Surrogate-model predictions

crystal, theory, remark, work of separation [J/m²]
perovskite GdScO3(110)/rhombohedral La4Ti3O12(0001) interface, ML-predicted r²SCAN+rVV10, -, 1.9
orthorhombic Na2PtO2(001)/orthorhombic Li2PdO2(001) interface, ML-predicted r²SCAN+rVV10, -, 1.3
orthorhombic IrSi(101)/trigonal Ta2C(10-10) interface, ML-predicted r²SCAN+rVV10, -, 5.3
cubic AuZn(111)/cubic PbTiO3(110) interface, ML-predicted r²SCAN+rVV10, this method failed a lab check: work of separation, 1.2
orthorhombic Nb2C(201)/hexagonal TaB2(10-11) interface, ML-predicted r²SCAN+rVV10, -, 3.6
TiN(001) on NbB(111) (CrB structure), ML-predicted r²SCAN+rVV10, "this method has passed no lab check, and failed one on pairs that react", 2.5
cubic RuAl(100)/body-centered tetragonal In(110) interface, ML-predicted r²SCAN+rVV10, -, 4.2
fcc Rh(110)/cubic Mg2Sn(110) interface, ML-predicted r²SCAN+rVV10, this method failed a lab check: work of separation, 3.7